Rough figures, taken from calculations and perturbed at random.

We report the approximate HSE partition energy (inside In0.5Ga0.5P less inside GaAs) for a substitutional O impurity (As or P site) at the In0.5Ga0.5P/GaAs(001) interface (1.56 × 10¹⁴ atoms per square centimeter) as about -0.4 eV.
As for a substitutional Mg impurity (Al or Ga site) at the Al0.5Ga0.5As/GaAs(001) interface (1.56 × 10¹⁴ atoms per square centimeter), the partition energy (inside Al0.5Ga0.5As less inside GaAs) with approximate r²SCAN comes out at 0.1 eV.
At the approximate HSE level, the partition energy (inside Si0.75Ge0.25 less inside Si) for substitutional Te on Ge or Si sites at the Si0.75Ge0.25/Si(001) interface (1.69 × 10¹⁴ atoms per square centimeter) (remark: the alloy is an ordered stand-in) is about 0.05 eV.
The short answer is that the approximate r²SCAN partition energy (inside Ge less inside Si0.25Ge0.75) for substitutional Sb on Ge or Si sites at the Ge/Si0.25Ge0.75(001) interface (1.59 × 10¹⁴ atoms per square centimeter) (remark: the alloy is an ordered stand-in) is 0.1 eV.
For a system consisting of Al in place of Ge or Si at the interface of Si0.75Ge0.25 on Si(110) (1.19×10¹⁴ per cm²) (remark: the alloy is an ordered stand-in), the approximate r²SCAN partition energy (inside Si0.75Ge0.25 less inside Si) is about -0.11 eV.
The approximate r²SCAN prediction for the partition energy (inside Si0.75Ge0.25 less inside Si) of substitutional S on Ge or Si sites at the Si0.75Ge0.25/Si(110) interface (1.19 × 10¹⁴ atoms per square centimeter) (remark: the alloy is an ordered stand-in) is about -0.07 eV.
For reference, the approximate HSE partition energy (inside Al0.25Ga0.75N less inside GaN) for a substitutional B impurity (Al or Ga site) at the Al0.25Ga0.75N/GaN(0001) interface (2.85 × 10¹⁴ atoms per square centimeter) is about 0.04 eV.
With approximate r²SCAN, the partition energy (inside Ge less inside Si) for the Ge/Si(001) heterojunction with Mg on an interfacial Ge or Si site (1.69 × 10¹⁴ atoms per square centimeter) is -1.19 eV.
We report the approximate HSE partition energy (inside Ge less inside Si) for O as an interstitial at the interface of Ge on Si(001) (1.69×10¹⁴ per cm²) (remark: a nearly equal site gives another shift) as 1.7 eV.
In approximate HSE, the partition energy (inside In0.5Al0.5P less inside In0.5Ga0.5P) associated with As in place of P at the interface of In0.5Al0.5P on In0.5Ga0.5P(001) (1.55×10¹⁴ per cm²) is about 0.1 eV.
Next is Na in an interfacial interstitial site of the Si0.75Ge0.25/Si(110) heterostructure (1.19 × 10¹⁴ atoms per square centimeter) (remark: the alloy is an ordered stand-in), where approximate HSE puts the partition energy (inside Si0.75Ge0.25 less inside Si) at -0.07 eV.
In the approximate HSE description of Zn in place of Ga or In at the interface of In0.5Ga0.5As on InP(001) (1.43×10¹⁴ per cm²), the partition energy (inside In0.5Ga0.5As less inside InP) is about -0.3 eV.
With exchange and correlation described by approximate HSE, the partition energy (inside In0.5Ga0.5As less inside InP) for a substitutional Ge impurity (Ga or In site) at the In0.5Ga0.5As/InP(001) interface (1.43 × 10¹⁴ atoms per square centimeter) is -0.2 eV.
The approximate r²SCAN data give the partition energy (inside Al0.25Ga0.75As less inside GaAs) for the Al0.25Ga0.75As/GaAs(001) heterostructure with an interfacial As atom replaced by N (1.56 × 10¹⁴ atoms per square centimeter) as -0.4 eV.
The approximate r²SCAN functional places the partition energy (inside Si0.5Ge0.5 less inside Si) for substitutional Al on Ge or Si sites at the Si0.5Ge0.5/Si(110) interface (1.19 × 10¹⁴ atoms per square centimeter) (remark: the alloy is an ordered stand-in) at -0.27 eV.
